Estimated by a model fitted to DFT

When BaTiO3(110) [P4mm] on top of MgMoO4(110) [C2/m] is calculated with estimated r²SCAN+rVV10, the work of separation per unit area is 0.8 J/m².